Sr<sub>3</sub>AsF<sub>3</sub> in Pbcn was studied in ML-r2SCAN, where its bulk modulus equals 50.3 GPa.

Within ML-r2SCAN+rVV10, RuAu<sub>3</sub>P<sub>3</sub> in Pmn2<sub>1</sub> is found to have a bulk modulus of 136 GPa.

BiGaCr<sub>2</sub>S<sub>6</sub> in P2<sub>1</sub>/m was studied in ML-r2SCAN, where its bulk modulus equals 49.6 GPa.

Sr5ZnTl4 in P4/mmm was studied in ML-r2SCAN, where its bulk modulus equals 29.3 GPa.